Surrogate-model predictions

At the ML-estimated r²SCAN+rVV10 level, KPrO$_2$(0001) [R$\bar{3}$m] on top of AlNbO$_4$(001) [C2/m] shows a work of separation of 0.62 J/m².
According to ML-estimated r²SCAN+rVV10, PdTe(10$\bar{1}$0) [P6$_3$/mmc] on top of AlGaAs$_2$(001) [P$\bar{4}$m2] [zincblende (100)] (remark: this method failed a lab check: work of separation) has a work of separation of 0.75 J/m².